# A fitted model's guesses (not simulated directly)

crystal, space group, theory, infrared intensity IIR of the strongest IR-active phonon [km/mol]
SrInAlTe4, "P4/nbm, no. 125", ML-r2SCAN+rVV10 and r2SCAN, 513
Y2MnSe4, "Fd-3m, no. 227", ML-r2SCAN+rVV10 and PBEsol+U, 1164
Na4Zn3S5, Pnma, ML-DFT-r2SCAN, 485
Ba2Pb(SeO3)2Cl2, "Pnnm, no. 58", ML-r2SCAN+U and HSE06, 1188
RbLi3Ge2F12, "Cm, no. 8", ML-r2SCAN and HSE06, 557
lanthanum oxysulfate, "C2/c, no. 15", ML-DFT-r2SCAN, 1268
ScTi6In3Bi2Pd6, C2, ML-DFT-r2SCAN, 918
CsU2TlP6O22, "P1, no. 1", ML-DFT-r2SCAN, 4759